Neither calculated nor measured, every value below is a machine-learned model's estimate of what the named method would find. Some random noise has been added.

As for an overlayer of In(101) on Al-ended 211 MAX-type Ti2AlN(0001) with Mg at an areal density of 8.7 nm^-2 at the buried interface (remark: this method has passed no lab check, and failed one on pairs that react), the relaxed work of separation (cost per unit area of detaching the film, with the impurity on the more favourable face) with surrogate r2SCAN+rVV10 comes out at 1.56 J/m2.
In this work, the relaxed adhesion energy (work per area to split the interface, minimized over which surface keeps the impurity) for Au(111) on BaO-ended cubic perovskite-type BaZrO3(001) with B at a dose of 6.3e14 cm^-2 trapped beneath the film (remark: not checked against measurements) at the surrogate r2SCAN level is 2.04 J/m2.
The surrogate r2SCAN prediction for the relaxed film-substrate work of separation of the Au(111)/rock salt-type BaO(001) junction incorporating B at 3.8 atoms per nm² (remark: not checked against measurements) is 1.7 J/m².
The surrogate r2SCAN functional places the work of separation after relaxation for Pd(111) on Hf-ended SrHfO3(101) (orthorhombic perovskite structure) with a sheet density of 3.0e14 Cr atoms per cm² between them (remark: not checked against measurements) at about 1.96 J/m².
This section concerns TiN(001) deposited over 1.2e15 atoms/cm² of N on RuSi(110) (caesium chloride structure) (remark: not checked against measurements), whose interfacial work of separation in surrogate r2SCAN is 0.8 J/m2.
With the surrogate r2SCAN+rVV10 functional, the relaxed film-substrate work of separation for Pt(001) on Pd-ended delafossite-type PdCoO2(0001) with 10.9 atoms of O per square nanometre trapped beneath the film (remark: this method has passed no lab check, and failed one on pairs that react) works out to 2.7 J/m².
With surrogate r2SCAN+rVV10, the separation energy per unit area (after relaxation, impurity kept on the side that minimizes the energy) for Sr-ended SrHfO3(010) (orthorhombic perovskite structure) coated with Ti(0001), with an amount of F equivalent to 1/2 ML at the boundary (remark: this method failed a lab check: a work of adhesion's change between two substrates) is 1.3 J/m².
At the surrogate r2SCAN+rVV10 level, the film-substrate work of separation (including relaxation, with the impurity remaining on the surface where it is more stable) for Ca(111)/Ti-ended 211 MAX-type Ti2AlC(0001) with C at 0.57 monolayer coverage between film and substrate (remark: this method has passed no lab check, and failed one on pairs that react) is about 2.84 J/m².
When the Cu(111)/Sr-ended orthorhombic perovskite-type SrZrO3(101) interface with Cr at 3.0 atoms per nm² (remark: not checked against measurements) is treated with surrogate r2SCAN, the relaxed separation work is 1.0 J/m2.
